Neural-network predictions for possibly hypothetical materials (not simulated directly):

formula; space group; system; functional; remark; result
C2H2O4Ba; P212121; -; ML-r²SCAN+rVV10 and r²SCAN; -; highest e_31,f under substrate clamping 0.135 C/m²
film of Rh(001) on Al-terminated Ti2AlC(0001); -; -; ML-r²SCAN+rVV10; this method failed a lab check; interfacial work of adhesion (bounded above by 2γ of the metal) 5.4 J m-2
Fe2RhH6; P2_1/c, No. 14; -; ML-DFT (r2SCAN); -; net magnetization 0.005 T
CuZnO2; P42/mmc; -; ML-r²SCANh; -; energy by which FM order is favored over the best competing order -18 meV per magnetic atom
Cd2HgSnS4; Pmn2_1, No. 31; V_Cd defect, in the growth that favours it most; ML-r²SCAN with HSE06 band edges; further charges may be stable; defect formation energy at the valence band maximum (q = 0) 1.74 eV
Ca2CoAuN; P4/mmm, No. 123; -; ML-DFT (r2SCAN); -; bulk modulus −V(∂P/∂V) 78 GPa
Ni2Te2O5Cl2; P-1; -; ML-r²SCAN shifted to the HSE06 gap; -; Abbe number 24.6
Yb2MnIn2Cu7; C222, No. 21; -; ML-DFT (r2SCAN); -; volume-normalised absorption cross-section of a small spherical particle in water over 400–700 nm 20.0 μm²/μm³
Sr2CaSn2N2; P21/m; -; ML-DFT (r2SCAN); -; absorptive part of the interband relative permittivity at 1.5 eV 2.78
Zn2InPS2; Cmc2_1, No. 36; -; ML-r²SCAN+rVV10; -; elastic modulus c13 44 GPa
CuRh2; Pnma, No. 62; -; ML-DFT (r2SCAN); -; Drude plasma energy (maximum over directions) 4.38 eV
Y2TmSc5As7; C2/m, No. 12; -; ML-DFT (r2SCAN); 4f moments left out; magnetization M 0.000 μB/atom